Estimates, from a fitted model

ML-estimated band gap [electron-volts]:
Ba<sub>3</sub>TbScS<sub>6</sub>: 2.5
Sc0.22Ga0.78N: 3.6
Hf<sub>0.99</sub>Zr<sub>0.01</sub>S<sub>2</sub>: 1.9
Ba<sub>3</sub>MgIr<sub>0.4</sub>Ru<sub>0.6</sub>O<sub>6</sub>: 0.9
Sr<sub>2</sub>GeS<sub>4</sub>: 3.1
Er<sub>2</sub>HfS<sub>5</sub>: 1.4
BSeBr3I6: 1.6
Zn2CO4: 5.0